Estimates for ideal, clean interfaces

Task: estimate the estimated r2SCAN+rVV10 result for a NbAu$_{2}$ (10$\bar{1}$1)/Au (110) stack.
Answer: ideal work of separation 2.7 J/m²

Q: What does estimated r2SCAN+rVV10 give for a tetragonal MoO$_{2}$ (100)/Cu$_{3}$Sn (100) stack?
A: The ideal work of separation is 1 J/m².

Task: estimate the estimated r2SCAN+rVV10 result for a Zr$_{2}$Ni (101)/NdSe (100) stack.
Answer: ideal work of separation 1.91 J/m²

Q: What does estimated r2SCAN+rVV10 give for P63mc CdS(10-10) on Fm-3m SrO(100)?
A: The ideal work of separation is 0.73 J/m².